None of the values below was calculated or measured; each is a machine-learned estimate of what the named method would yield. Some random noise has been added.

For the interfacial segregation energy (energy at the preferred interface site, taking the semiconductor interior as zero) of the nickel interstitial sitting between the alpha-FeSi2 film and the Si(100) surface (remark: an idealized interface), estimated DFT-r2SCAN yields -1.3 eV.
Estimated DFT-r2SCAN | carbon substituting for Si at the interface of Si(100) with an overlayer of ScP (remark: an idealized interface) | best-site segregation energy | about 0.4 eV
Modelling nitrogen substituting for Ge at the Ge(100) face beneath a layer of Hf2Cu (remark: an idealized interface) with estimated DFT-r2SCAN, one finds that the bulk-to-interface segregation energy is -4.4 eV.
What does estimated DFT-r2SCAN give for the interfacial dopant segregation energy of phosphorus on the Si sublattice at the Hf2Pd (relaxed from COD 1522586)/Si(100) interface (remark: an idealized interface)? -1.7 eV.
Within the estimated DFT-r2SCAN approximation, the segregation energy per dopant atom for titanium at an interstitial site at the junction of HfO2 and Si(100) (remark: an idealized interface; a learned potential made the glass) takes the value -1.3 eV.
